1. Ga2GeSe [I-42d]: ML-r2SCAN+rVV10 direction-averaged phonon thermal conductivity of the isotopically pure crystal at 300 K from the Boltzmann transport equation with r2SCAN 10 W/mK
2. monoclinic (XeF2)(N2O4) [P2_1]: ML-r2SCAN+rVV10 predicted bandgap 2.9 eV
3. P-42_1m BaTe3 (100)/Cmc2_1 Si2N2O (110) interface: ML-r2SCAN+rVV10 (remark: this method failed a lab check) ideal work of separation 0.8 J m⁻²
4. tetragonal Hf2RhCu [P4/mmm]: ML-DFT-r2SCAN intraband plasma frequency 4.9 eV
5. Ir (001)–YF3 (010) interface: ML-r2SCAN+rVV10 (remark: this method failed a lab check) ideal work of separation 0.5 J m⁻²
6. Ge/Si0.71875Ge0.28125 grown on Si(001): ML-HSE06+SOC (remark: this method failed a lab check) VBO (Ge − Si0.71875Ge0.28125) 0.8 eV
7. tetragonal Ra4CaO5 [I4/m], v_O: ML-r2SCAN with HSE06 band edges (remark: further charges may be stable) (1+/0) defect level above the top of the valence band 3.3 eV
8. monoclinic TeH16C20SeN4 [Cm]: ML-DFT-HSE06 predicted bandgap 2.7 eV
9. cubic Zr6Au16Ga7 [Fm-3m]: ML-DFT-r2SCAN modulus of rigidity (G) 39 GPa
10. Y2HfZrAs4 [P2/m]: ML-DFT-r2SCAN predicted bandgap 0.0 eV
11. orthorhombic ordered Ba0.5Ca0.5CO3 [Pmc2_1], Ba_i, in the growth that favours it most: ML-r2SCAN with HSE06 band edges (remark: further charges may be stable) formation energy ΔE_f with the Fermi level at the center of the bandgap 4.7 eV
12. amorphous Ag49W23Sn21In7 oxide: ML-r2SCAN with HSE06's shift (remark: a learned potential made the glass; this method failed a lab check) predicted band gap energy by the Tauc method 3.0 eV
13. Ca5V3O13 [P63/m], (10-11) surface: ML-DFT-r2SCAN specific surface energy 0.8 J m⁻²
14. orthorhombic Cu2MgGa2Te5 [C222], (101)-oriented surface: ML-DFT-r2SCAN ionization energy 5.0 eV
15. monoclinic VAsO4 [P2_1/c]: ML-DFT-HSE06 predicted bandgap 3.1 eV
16. orthorhombic GeTa2O7 [Pnma], tantalum vacancy hopping, ion charge: 3, path: the easiest: ML-r2SCAN on a learned potential's paths activation energy for migration 2.8 eV
17. Ba0.5Sr0.5TiO3/KNbO3 grown on Ca0.5Pb0.5SnO3(001): an ML model of a dielectric-dependent hybrid+SOC (remark: this method failed a lab check) VBO (Ba0.5Sr0.5TiO3 − KNbO3) 0.1 eV
18. monoclinic C10H12F2O2 [P2_1/c]: ML-r2SCAN+rVV10 electron band mass 5 m_0
19. Al0.1875Ga0.8125As/In0.3125Al0.6875As0.375P0.625 on GaAs(001): ML-HSE06+SOC (remark: this method failed a lab check) CBO (In0.3125Al0.6875As0.375P0.625 − Al0.1875Ga0.8125As) 0.0 eV
20. Gd2Ni17 [R-3m]: ML-r2SCAN, quasi-harmonic to first order r²SCAN orientation-averaged coefficient of linear thermal expansion at 300 K 11 ppm/°C
21. rhombohedral Ta5Nb3AlNi6Au [R-3m]: ML-DFT-r2SCAN predicted bandgap 0.0 eV
22. Ni (111)–RhSi (110) interface: ML-r2SCAN+rVV10 (remark: this method failed a lab check) ideal work of separation 3.7 J m⁻²
23. monoclinic Ba2Ca2As3 [C2/m]: ML-r2SCAN+rVV10 hole eff. mass 1.4 m_0
24. orthorhombic SrP8N14 [Cmcm], neutral v_N, N-rich: ML-DFT-r2SCAN formation enthalpy 2.8 eV